Estimated by a model fitted to DFT

{"compound": "wurtzite gallium nitride", "system": "Cl_N-S_N associate", "method": "ML-hybrid DFT (HSE06)", "binding energy Eb (neutral defects, positive means attraction) [eV]": 0}
{"compound": "2H-molybdenum disulphide", "system": "Ba_Mo-Ca_Mo associate", "method": "ML-hybrid DFT (HSE06)", "binding energy Eb ((Ba_Mo-Ca_Mo)⁰ from Ba_Mo⁰ + Ca_Mo⁰, positive means attraction) [eV]": 1.94}
{"compound": "C-type scandia", "system": "As_O-N_O associate", "method": "estimated hybrid DFT (HSE06)", "binding energy Eb ((As_O-N_O)⁻² from As_O⁻¹ + N_O⁻¹, positive means attraction) [eV]": -0.12}
{"compound": "4H-silicon carbide", "space_group": "P6_3mc", "system": "Cu_Si-S_Si associate", "method": "estimated hybrid DFT (HSE06)", "binding energy Eb ((Cu_Si-S_Si)⁻¹ from Cu_Si⁻² + S_Si⁺¹, positive means attraction) [eV]": 2.23}
{"compound": "cassiterite (SnO2)", "system": "complex formed by a substitutional rhenium impurity at the tin site and a cobalt interstitial", "method": "ML-predicted hybrid DFT (HSE06)", "binding energy Eb ((Re_Sn-Co_i)⁺¹ from Re_Sn⁺¹ + Co_i⁺¹ + e⁻, positive means attraction) [eV]": 0.02}
{"compound": "diamond cubic silicon", "system": "K_i-Na_i associate", "method": "estimated hybrid DFT (HSE06)", "binding energy Eb (neutral defects, positive means attraction) [eV]": -0.25}
{"compound": "rhombohedral LaAlO3", "space_group": "R-3c", "system": "Be on Al's site next to Y on Al's site", "method": "ML-estimated hybrid DFT (HSE06)", "binding energy Eb ((Be_Al-Y_Al)⁺² from Be_Al⁺² + Y_Al⁰, positive means attraction) [eV]": 0.61}
{"compound": "polar orthorhombic hafnia", "space_group": "Pca2_1", "system": "Lu_Hf-Na_i associate", "method": "ML-hybrid DFT (HSE06)", "binding energy Eb (neutral defects, positive means attraction) [eV]": 5.39}
{"compound": "2H-tungsten diselenide", "space_group": "P6_3/mmc", "system": "C_Se-N_Se associate", "method": "estimated hybrid DFT (HSE06)", "binding energy Eb ((C_Se-N_Se)⁻² from C_Se⁻¹ + N_Se⁻¹, positive means attraction) [eV]": -0.28}
{"compound": "α-quartz germania", "system": "C_i-Mn_i associate", "method": "ML-hybrid DFT (HSE06)", "binding energy Eb ((C_i-Mn_i)⁺¹ from C_i⁰ + Mn_i⁺¹, positive means attraction) [eV]": 1.9}
{"compound": "zinc-blende Si0.5Ge0.5", "system": "Cr_Ge-Va_Ge associate, an ordered alloy", "method": "surrogate hybrid DFT (HSE06)", "binding energy Eb (Fermi energy at the valence band edge, positive means attraction) [eV]": 0.53}
{"compound": "zircon (ZrSiO4)", "system": "F_O-Na_i associate", "method": "ML-estimated hybrid DFT (HSE06)", "binding energy Eb ((F_O-Na_i)⁰ from F_O⁻¹ + Na_i⁺¹, positive means attraction) [eV]": 0.95}
{"compound": "c-boron nitride", "system": "C_B-Si_B associate", "method": "estimated hybrid DFT (HSE06)", "binding energy Eb (neutral defects, positive means attraction) [eV]": 2.17}
{"compound": "alpha-aluminum oxide", "space_group": "R-3c", "system": "Ta_Al-Na_i associate", "method": "ML-estimated hybrid DFT (HSE06)", "binding energy Eb ((Ta_Al-Na_i)⁰ from Ta_Al⁻¹ + Na_i⁺¹, positive means attraction) [eV]": 1.13}
{"compound": "ZB indium phosphide", "system": "Ge_In-Va_In associate", "method": "estimated hybrid DFT (HSE06)", "binding energy Eb ((Ge_In-Va_In)⁻² from Ge_In⁺¹ + Va_In⁻³, positive means attraction) [eV]": 0.94}
{"compound": "m-zirconium dioxide", "system": "Al_Zr-Fe_i associate", "method": "estimated hybrid DFT (HSE06)", "binding energy Eb ((Al_Zr-Fe_i)⁺² from Al_Zr⁻¹ + Fe_i⁺³, positive means attraction) [eV]": 1.72}